A fitted model's guesses (not simulated directly)

When Ir2Nb4N3 (P63/mmc) is calculated with ML-GGA-PBEsol, the predicted E_gap is 0.00 eV.
We ran ML-r²SCAN with hybrid band edges on the a-Ti0.9Hf0.1O2–GaN interface (remark: a learned potential made the glass; this method failed a lab check) and found that its electron injection barrier is 0.65 eV.
We ran ML-r²SCAN on CaO4Pt4 (I4/m) and found that its ħω_p is 3.02 eV.
We ran ML-r²SCAN+rVV10 on amorphous Zn46La43B11 oxide (remark: a learned potential made the glass) and found that its formation energy per atom is -2.71 eV atom⁻¹.
We ran ML-r²SCAN on CuAl2Be3KO7 (Imma) and found that its electron effective mass m* is 0.67 m_0.
We ran ML-r²SCAN+rVV10 on a rhombohedral NaErS2(0001)/rhombohedral MnTiO3(10-14) junction (remark: this method failed a lab check) and found that its work of separation (WoS) is 0.50 J/m2.
We ran ML-r²SCAN on Ca4DyO5 (calcium dysprosium oxide) (R-3m) and found that its E_form is -3.17 eV atom⁻¹.
We ran ML-r²SCAN+U on PaFeAsO5 (C2/c) (at T = 300 K) and found that its monoisotopic lattice thermal conductivity is 2.75 W m⁻¹ K⁻¹.
We ran ML-r²SCAN on RbAl3O6H2 (R-3m) and found that its static dielectric constant ε_0 is 9.0.
We ran ML-HSE on Cs2NaCrCl6 (Fm-3m) and found that its E_form is -1.87 eV atom⁻¹.
We ran ML-r²SCAN on the In4CdP4Te (11-20) surface (R3m) and found that its ionization potential (IP) is 5.29 eV.
We ran ML-r²SCAN+rVV10 on C12H14Ta2O2 (P-1) and found that its electron effective mass m* is 5.7 m_0.